Rough figures, taken from calculations and perturbed at random

With approximate hybrid DFT (HSE06), we obtain for the complex formed by a lanthanum substitutional on hafnium and a silicon substitutional on hafnium in monoclinic hafnium(IV) oxide (No. 14) (remark: the host may rearrange around La_Hf–Si_Hf(+2); the host may rearrange around La_Hf(+2)) a binding energy (positive = bound) for Fermi level at the host's own trapped hole's level of 1.12 eV.